A fitted model's guesses for materials that may not exist

At the ML-HSE06 level, rhombohedral NaSn₃S₆ [R-3] shows a predicted band-gap energy of 0.00 eV.